Surrogate-model predictions

At the surrogate r2SCAN+rVV10 level, D03 LaMg<sub>3</sub>(110) on top of chalcopyrite ZnSnSb<sub>2</sub>(110) (remark: this method failed a lab check: work of separation) shows an interface separation energy of 1.6 J m⁻².
At the surrogate r2SCAN+rVV10 level, Fd-3m LiGa(100) on P63/mmc Hf(10-10) shows an interface separation energy of 2.5 J m⁻².
At the surrogate r2SCAN+rVV10 level, α-GaGeTe(0001) on top of rhombohedral TlBiS<sub>2</sub>(0001) shows an interface separation energy of 0.2 J m⁻².
At the surrogate r2SCAN+rVV10 level, hexagonal AlB<sub>2</sub>(0001) on top of zinc-blende BeTe(111)B (remark: this method failed a lab check: work of separation) shows an interface separation energy of 0.8 J m⁻².
At the surrogate r2SCAN+rVV10 level, cubic KBr(110) on top of orthorhombic LaInO<sub>3</sub>(100) shows an interface separation energy of 0.5 J m⁻².
At the surrogate r2SCAN+rVV10 level, fcc Cu(111) on top of tetragonal BaHI(001) (remark: this method failed a lab check: work of separation) shows an interface separation energy of 0.4 J m⁻².
At the surrogate r2SCAN+rVV10 level, α-Ti<sub>3</sub>SiC<sub>2</sub>(0001) on top of cubic BP(111)B (remark: this method failed a lab check: work of separation) shows an interface separation energy of 4 J m⁻².
According to surrogate r2SCAN+rVV10, cubic Ir<sub>3</sub>Ge<sub>7</sub>(100) on top of B<sub>27</sub>-TiB(210) has an interface separation energy of 3.2 J m⁻².
According to surrogate r2SCAN+rVV10, P63/mmc Re(10-10) on Fm-3m TaC(100) has an interface separation energy of 3.4 J m⁻².
At the surrogate r2SCAN+rVV10 level, orthorhombic W<sub>2</sub>C(111) on top of hexagonal Mg(10-11) shows an interface separation energy of 3 J m⁻².
At the surrogate r2SCAN+rVV10 level, orthorhombic CaCl<sub>2</sub>(010) on top of tetragonal Ba<sub>4</sub>Sb<sub>2</sub>O(101) shows an interface separation energy of 0.5 J m⁻².
According to surrogate r2SCAN+rVV10, perovskite KMgH<sub>3</sub>(110) on top of orthorhombic RuSb<sub>2</sub>(110) has an interface separation energy of 0.6 J m⁻².
According to surrogate r2SCAN+rVV10, hexagonal ScB<sub>2</sub>(10-11) on top of cubic AuZn(110) has an interface separation energy of 2.8 J m⁻².
According to surrogate r2SCAN+rVV10, cubic BeSe(110) on top of cubic LaP(100) has an interface separation energy of 0.4 J m⁻².
At the surrogate r2SCAN+rVV10 level, TiSi<sub>2</sub>(111) [Fddd] on top of monoclinic Al<sub>2</sub>O<sub>3</sub>(100) (remark: this method failed a lab check: work of separation) shows an interface separation energy of 0.3 J m⁻².
At the surrogate r2SCAN+rVV10 level, cubic RbAu(110) on top of triclinic Te<sub>3</sub>SeO<sub>8</sub>(001) shows an interface separation energy of 0.4 J m⁻².
According to surrogate r2SCAN+rVV10, tetragonal FePt(001) on top of tetragonal Cu<sub>2</sub>CdSiTe<sub>4</sub>(001) (remark: this method failed a lab check: work of separation) has an interface separation energy of 2.4 J m⁻².
At the surrogate r2SCAN+rVV10 level, tetragonal HfSiS(001) on top of trigonal Pr<sub>2</sub>O<sub>2</sub>S(01-11) (remark: this method failed a lab check: work of separation) shows an interface separation energy of 0.5 J m⁻².
At the surrogate r2SCAN+rVV10 level, body-centered tetragonal In(110) on top of cubic ScPt<sub>3</sub>(111) shows an interface separation energy of 2.7 J m⁻².
At the surrogate r2SCAN+rVV10 level, hexagonal La(0001) on top of tetragonal MnAl(001) shows an interface separation energy of 2.6 J m⁻².
According to surrogate r2SCAN+rVV10, perovskite Ti<sub>3</sub>AlC(111) on top of 6H SiC(0001)B (remark: this method failed a lab check: work of separation) has an interface separation energy of 5.8 J m⁻².
According to surrogate r2SCAN+rVV10, I4/mmm NbGa3(001) on Im-3m Na(100) has an interface separation energy of 1.1 J m⁻².
According to surrogate r2SCAN+rVV10, rutile RuO<sub>2</sub>(100) on top of monoclinic BaBiO<sub>3</sub>(10-1) (remark: this method failed a lab check: work of separation) has an interface separation energy of 1.7 J m⁻².
According to surrogate r2SCAN+rVV10, L12 VRh<sub>3</sub>(110) on top of monoclinic Pt<sub>3</sub>Si(110) has an interface separation energy of 4.3 J m⁻².